Formula  Space group  Functional  Remark  Result
CrFeGe2F8  C2/c  ML-r2SCAN+U  -  hole mass 27.0 m_e
cubic BP (110) with a MAX-phase Ti₂AlN (0001) overlayer  -  ML-r2SCAN+rVV10 with HSE06 band edges  this method failed a lab check  electron barrier 1.07 eV